Estimates, from a fitted model

ML-estimated band gap [electronvolts]
In₁.₅Ga₀.₅HgSe₄ (indium gallium mercury selenide) is 1.6
Ga₀.₆₅Al₁.₃₅Se₃ (gallium aluminum selenide) is 2.8
Cu0.4365Cs0.0135Ag0.5InTe2 is 0.9
CaLa₂O₄ (calcium lanthanum oxide) is 5.2
BiGd₀.₄Sb₀.₆Se₂S is 0.57
Sc0.96In0.04VO4 is 3.5
Cs₀.₄Rb₁.₆AgTmCl₆ is 4.9
LaGa₄AgSe₈ (lanthanum gallium silver selenide) is 2.1
Li₂Mg₀.₇₃GeCd₀.₂₇ is 0.75
GaAgHg₂Te₄ (gallium silver mercury telluride) is 0.33
CaSeO₅ is 4.6
Ba₀.₉₇Sr₀.₀₃Te (barium strontium telluride) is 3.3
KNd(RuO₃)₂ is 0.35
Mg₃Ti₂O₅F₄ is 4.1
SrSnHgSe₄ (strontium tin mercury selenide) (Fdd2, No. 43) is 2.0
Gd₄AlSbS₉ is 2.3
RbHfB₃O₇ is 5.7
Rb₀.₉₈Li₀.₀₂TlO₂ (rubidium lithium thallium oxide) is 2.3
KB₃As₂S₁₀ is 2.8
GaP₀.₉Sb₀.₁ (F4̄3m, No. 216) is 2.0
Ge₀.₅₃Ba₀.₄₇Sb₂Te₄ is 0.42
Rb₃GeBi₃S₈ is 1.6
GdY₂ClO₄ is 5.3
CrMnO₃ (chromium manganese oxide) is 1.7